Machine-learning estimates, not calculations

Within ML-estimated HSE06, Mg on Ge's site next to interstitial Cl in diamond-cubic Ge (Fd-3m) is found to have a binding energy (E$_{F}$ = E$_{v}$ + E$_{g}$/2, positive means attraction) of 1.22 eV. Within ML-predicted HSE06, the Al-Ru pair ($\mathrm{Al_{Si}}$–$\mathrm{Ru_{C}}$) in 4H-carborundum (remark: shallow levels aren't counted) is found to have a (0/-) CTL above the VBM of 2.66 eV.